Surrogate-model predictions

Calculations on a defect pair of Hf incorporated on the Zr sublattice and a N interstitial in monoclinic zirconium dioxide with surrogate HSE06 yield a pairing energy (neutral defects, positive if bound) of -0.01 eV.

Calculations on Sc on Si's site next to interstitial O in 4H-SiC (space group P63mc) with ML-estimated HSE06 yield a pairing energy (Sc<sub>Si</sub><sup>×</sup> + O<sub>i</sub><sup>•</sup> -> (Sc<sub>Si</sub>-O<sub>i</sub>)<sup>•</sup>, positive if bound) of 1.5 eV.

Calculations on a defect pair of Be incorporated on the Al sublattice and N incorporated on the O sublattice in α-aluminum oxide (space group R-3c) with ML-estimated HSE06 yield a pairing energy (Be<sub>Al</sub>′ + N<sub>O</sub><sup>×</sup> -> (Be<sub>Al</sub>-N<sub>O</sub>)′, positive if bound) of 0.22 eV.